A fitted model's guesses for possibly hypothetical materials (not calculations):

ML-r2SCAN+U shifted to the HSE06 gap predicts that BaAl2VO6 [Cmc21] has an efficiency of an ideal solar cell 0.5 μm thick by direct absorption of 0 %.
ML-r2SCAN shifted to the HSE06 gap predicts that BaCu2Se2 [Fddd] has an efficiency of an ideal solar cell 0.5 μm thick by direct absorption of 27 %.